At the ML-r2SCAN+rVV10 level, Au(001)/Sn-terminated Zr2SnC(0001) (remark: this method failed a lab check) shows a work of separation of 2.51 J/m².

According to ML-r2SCAN, the a-SiO2/crystalline Hf3VN4 interface (remark: a learned potential made the glass) has a unrelaxed work of separation of 0.64 J/m².

At the ML-r2SCAN+rVV10 level, Sr2Au2Hg (P4/mbm) shows a shear modulus of 19.1 GPa.

At the ML-HSE06 level, a (110) slab of SbCuS2 (P42/nmc) (from the bulk band edges) shows an ionization potential of 5.39 eV.

According to ML-r2SCAN+rVV10, glassy Te47Ga34As19 (remark: a learned potential made the glass) has a Young's modulus of 31.4 GPa.

According to ML-r2SCAN+rVV10, amorphous Fe52Nb27Ba21 oxide (remark: a learned potential made the glass) has a Young's modulus of 66 GPa.

According to ML-r2SCAN, PbCuTe2O7 (P21/c) has a predicted band gap of 1.58 eV.

At the ML model of a dielectric-dependent hybrid + SOC level, PbZr0.25Ti0.75O3/BiScO3 on Ba0.5Pb0.5TiO3(001) (remark: this method failed a lab check) shows a hole barrier from the first layer into the second of 0.07 eV.